These calculated values have been blurred a little, so none is exact

When Si on Sc's site next to Si on Sc's site in cubic Sc2O3 (Ia-3) is calculated with approximate HSE06, the (0/-2) level measured from the valence band maximum is 5.09 eV.
When the Ge_Si-Sn_Si complex in α-quartz SiO2 is calculated with approximate HSE06, the fixed-charge binding energy for Ge_Si(0) + Sn_Si(-1) → Ge_Si–Sn_Si(-1) is 0.17 eV.